We used a machine-learned model to estimate what the named method would give for every value below; these are not calculations or measurements. Some random noise has been added.

Within the ML-estimated HSE06 approximation, the pair binding strength (energy by which the neutral pair lies below its separate neutral constituents) for N substituting for C with one Zn atom in an interstitial position as its nearest neighbour in 4H-SiC takes the value 1.2 eV.
ML-estimated HSE06 | Te occupying one N site paired with a single Ti atom replacing Al at nearest-neighbour distance in AlN (P63mc) (remark: all defects neutral) | binding energy | 0.83 eV
[ML-estimated r2SCAN] The dopant segregation energy (positive if the dopant prefers the semiconductor interior to every interface site) for one N atom in an interstitial position at the buried interface of Ta-covered Si(110) (remark: an idealized interface) is -2.3 eV.
For reference, the ML-estimated r2SCAN interface segregation energy (referenced to the dopant inside the semiconductor, negative if the best interface site attracts it) for the Er/SiGe(001) interface with interstitial Zr (remark: an idealized interface) is -2.3 eV.
